Surrogate-model predictions

ML-predicted HSE06 run on β-Ga₂O₃, Be_Ga–P_O (remark: shallow levels aren't counted) finished: (-1/0) thermodynamic transition level above the valence band edge = 3.07 eV
ML-HSE06 run on zincblende GaAs in F-43m, Na_Ga–Liᵢ (remark: shallow levels aren't counted) finished: (-1/0) thermodynamic transition level above the valence band edge = 0.04 eV
ML-predicted HSE06 run on monoclinic HfO₂ in P2₁/c, Be_Hf–Vac_O finished: pair binding energy (neutral pair from neutral constituents, > 0 is attractive) = 7.14 eV
surrogate HSE06 run on 4H-SiC in P63mc, P on Si's site next to interstitial Co (remark: shallow levels aren't counted) finished: (+2/+3) thermodynamic transition level above the valence band edge = 0 eV
ML-estimated HSE06 run on HfZrO4 in Pc, B on Zr's site next to Ti on Hf's site, an ordered alloy (remark: shallow levels aren't counted) finished: (-2/-1) thermodynamic transition level above the valence band edge = 3.95 eV
ML-predicted HSE06 run on diamond cubic Si in Fd-3m, B_Si–Clᵢ finished: pair binding energy ((B_Si-Clᵢ)⁰ formed from B_Si⁻¹ + Clᵢ⁺¹, > 0 is attractive) = 0.77 eV
estimated HSE06 run on rutile SnO2 in P42/mnm, interstitial Ni next to interstitial O finished: pair binding energy ((Niᵢ-Oᵢ)⁰ formed from Niᵢ⁰ + Oᵢ⁰, > 0 is attractive) = 1.6 eV
ML-predicted HSE06 run on monoclinic ZrO₂, Mg_Zr–Oᵢ finished: pair binding energy (EF at midgap, > 0 is attractive) = 0.22 eV
ML-estimated r2SCAN run on rock salt tantalum carbide, carbon-vacancy-assisted migration of carbon-site manganese finished: migration barrier = 4.31 eV
estimated HSE06 run on wurtzite AlN in P63mc, Cl on N's site next to Zn on Al's site (remark: shallow levels aren't counted) finished: (-1/+1) thermodynamic transition level above the valence band edge = 5.24 eV
ML-predicted HSE06 run on wurtzite ZnO, P_O–Beᵢ finished: pair binding energy ((P_O-Beᵢ)⁺³ formed from P_O⁺¹ + Beᵢ⁺², > 0 is attractive) = -0.45 eV
ML-estimated HSE06 run on quartz (SiO₂) in P3₂21, P_Si–Crᵢ finished: pair binding energy ((P_Si-Crᵢ)⁺³ formed from P_Si⁺¹ + Crᵢ⁺², > 0 is attractive) = -2.09 eV
surrogate HSE06 run on corundum (Al₂O₃), Re_Al–Zr_Al (remark: shallow levels aren't counted) finished: (+3/+4) thermodynamic transition level above the valence band edge = 0.71 eV
estimated HSE06 run on wurtzite GaN in P6₃mc, Cu_Ga–Vac_N (remark: shallow levels aren't counted) finished: (0/+1) thermodynamic transition level above the valence band edge = 1.28 eV
surrogate HSE06 run on cubic BAs, Re_B–Hᵢ (remark: shallow levels aren't counted) finished: (0/+1) thermodynamic transition level above the valence band edge = 1.15 eV
ML-estimated HSE06 run on zinc-blende GaP in F-43m, Se on P's site next to a vacancy of Ga (remark: shallow levels aren't counted) finished: (-1/0) thermodynamic transition level above the valence band edge = 0.48 eV
ML-estimated HSE06 run on ZB InP, Coᵢ–Fᵢ finished: pair binding energy (EF at the CBM, > 0 is attractive) = 0.61 eV
ML-estimated HSE06 run on zircon-type HfSiO₄, Cd_Si–La_Hf finished: pair binding energy ((Cd_Si-La_Hf)⁺² formed from Cd_Si⁺¹ + La_Hf⁺¹, > 0 is attractive) = 0.12 eV
surrogate HSE06 run on α-quartz GeO2 in P3121, F on O's site next to Mo on Ge's site (remark: shallow levels aren't counted) finished: (+2/+3) thermodynamic transition level above the valence band edge = 1.95 eV
surrogate HSE06 run on orthorhombic Si₂N₂O in Cmc2₁, Ga_N–Feᵢ (remark: shallow levels aren't counted) finished: (-2/-1) thermodynamic transition level above the valence band edge = 5.5 eV
ML-estimated HSE06 run on zincblende Si₀.₅Ge₀.₅, Pd_Ge–Fᵢ, an ordered alloy (remark: shallow levels aren't counted) finished: (0/+1) thermodynamic transition level above the valence band edge = 0.31 eV
ML-predicted HSE06 run on c-In₂O₃, Li_In–Fᵢ (remark: shallow levels aren't counted) finished: (0/+1) thermodynamic transition level above the valence band edge = 0.61 eV
ML-HSE06 run on diamond-cubic Ge, Cl_Ge–Cuᵢ finished: pair binding energy (EF at the VBM, > 0 is attractive) = 0.05 eV
ML-predicted HSE06 run on zircon-type ZrSiO₄, C_Zr–Lu_Si finished: pair binding energy (EF at midgap, > 0 is attractive) = 1.33 eV